# ML estimates for real and hypothetical materials

Q: What does ML-r2SCAN give for BaMnPt (P4/nmm)?
A: The ω_p is 2.09 eV.

Q: What does ML-r²SCAN+rVV10 give for Ag8As4PS3 (R-3m)?
A: The ω_p is 3.37 eV.

Q: What does ML-r2SCAN give for MnNi2Zn (Fm-3m)?
A: The ω_p is 6.49 eV.

Task: estimate the ML-r²SCAN+rVV10 result for Y5Ta9NiBi2As (P63/mmc).
Answer: ω_p 2.29 eV

Task: estimate the ML-r2SCAN result for Sc3Fe7Co2 (R-3m).
Answer: ω_p 3.31 eV

Task: estimate the ML-r2SCAN result for DyCoNi14Ir (Fmmm).
Answer: ω_p 3.62 eV

Task: estimate the ML-r2SCAN result for Eu2Ca2Pd3 (R-3m).
Answer: ω_p 2.44 eV

Task: estimate the ML-r²SCAN+rVV10 result for LaSn2Bi (P4/mmm).
Answer: ω_p 6.75 eV

Task: estimate the ML-r2SCAN result for Ca2TaTi7Pt (P21).
Answer: ω_p 1.76 eV

Task: estimate the ML-r²SCAN, from the Fermi surface result for SrCa2Au (Cmcm).
Answer: average unscreened plasma frequency 3.08 eV

Task: estimate the ML-r2SCAN result for OsIrZnAl2 (I4mm).
Answer: ω_p 4.82 eV

Task: estimate the ML-r2SCAN result for V5Ag3N (P63/mcm).
Answer: ω_p 1.96 eV

Q: What does ML-r2SCAN give for TiRhCuAl (F-43m)?
A: The ω_p is 3.70 eV.

Task: estimate the ML-r²SCAN+rVV10 result for Hf2Zr2Sc2NiS (P-4m2).
Answer: ω_p 2.52 eV

Q: What does ML-r2SCAN give for MgU2Ni4Mo6C3 (P42/n)?
A: The ω_p is 1.74 eV.

Task: estimate the ML-r2SCAN result for Ba2Pt6ZnAs (C2/m).
Answer: ω_p 2.65 eV

Task: estimate the ML-r2SCAN result for Pd8PtSb2 (C2/m).
Answer: ω_p 3.90 eV

Q: What does ML-r2SCAN give for MnCu3 (P4/mmm)?
A: The ω_p is 5.66 eV.

Task: estimate the ML-r2SCAN result for Ca3Yb2O5Te (P4/mmm).
Answer: ω_p 1.11 eV

Q: What does ML-r2SCAN give for Sc5TiNi6 (Immm)?
A: The ω_p is 5.07 eV.

Q: What does ML-r2SCAN give for Ga2Co3ReAs4 (Pm)?
A: The ω_p is 2.30 eV.

Q: What does ML-r²SCAN+rVV10 give for RbTe2 (I4/mmm)?
A: The ω_p is 5.68 eV.

Task: estimate the ML-r2SCAN result for LaZrIr2Ga4 (R3m).
Answer: ω_p 3.79 eV

Q: What does ML-r2SCAN give for Ba2MnGa3 (P63/mmc)?
A: The ω_p is 2.63 eV.